{"compound": "Sc3AuIn3Rh2", "space_group": "P-62m", "method": "ML-r2SCAN meta-GGA", "stiffness coefficient c33 [GPa]": 121}
{"compound": "Nd12Mn2Fe4Ni3", "space_group": "Fmm2", "method": "ML-r2SCAN meta-GGA", "stiffness coefficient c33 [GPa]": 66}
{"compound": "Ta2Se5", "space_group": "Pm", "method": "ML-r2SCAN+rVV10", "stiffness coefficient c33 [GPa]": 73}
{"compound": "La2MgO2Se2", "space_group": "P4_2/nmc", "method": "ML-r2SCAN+rVV10", "stiffness coefficient c33 [GPa]": 87}